Approximate values: calculated results with some random noise added.

In the case of ScAlN2(110) [wurtzite (10-10)] on SrTiO3(110), the conduction offset (film less substrate) from approximate r²SCAN+rVV10 with HSE06 band edges is about 3.05 eV.
Question: For the In0.5Ga0.5As0.625Sb0.375/In0.125Al0.125Ga0.75Sb heterojunction, (001) orientation, at the in-plane lattice constant of GaSb, what is the hole barrier from the first layer into the second in approximate HSE06 with spin–orbit coupling? Answer: -0.2 eV.
System: Pb substituting for Si at the interface between GaP and the Si(001) substrate (1.69×10¹⁴ cm⁻²); functional: approximate HSE06 hybrid DFT; segregation energy (from the interior of Si): -0.1 eV.
The approximate HSE06 hybrid DFT partition energy (inside In0.5Al0.5As less inside In0.5Ga0.5As) for Sc substituting for Al, Ga or In at the In0.5Al0.5As/In0.5Ga0.5As(001) interface (1.44×10¹⁴ cm⁻²) is about -0.11 eV.
The table lists the approximate HSE06 hybrid DFT binding energy (positive if they attract) (between neutral defects) for gallium replacing aluminum next to interstitial hydrogen in wurtzite aluminum nitride as -0.27 eV.
Property: top of the highest hop in which the guest moves; system: diffusion of the Sc_Ga-Va_Ga complex in zinc-blende gallium arsenide (F-43m, No. 216, q=-3); approximate r2SCAN meta-GGA value: about 0.04 eV.
Modelling Mn in place of Al or Ga at the interface of AlN on GaN(0001) (2.85×10¹⁴ per cm²) (remark: a nearly equal site gives another shift) with approximate r2SCAN meta-GGA, one finds that the energy relative to the main interface site (in place of Ga, in the interior of GaN) is about 0.06 eV.
In the approximate r²SCAN+rVV10 with HSE06 band edges description of 1L-HfSeS/1L-WS2 (remark: this method failed a lab check: barrier for holes), the hole barrier from the lower sheet into the upper is about -0.1 eV.
With approximate r2SCAN meta-GGA, the lowest energy found relative to the nearest pair (charge +1, 3.81 Å apart) for nitrogen replacing oxygen next to a vacant oxygen site in tetragonal tin monoxide is -0.13 eV.
